Estimated by a model fitted to DFT

1. m-HfO2, defect pair of a W-on-Hf substitution and interstitial Cu: ML-hybrid DFT (HSE06) complex binding energy (neutral defects, > 0 is attractive) 0.96 eV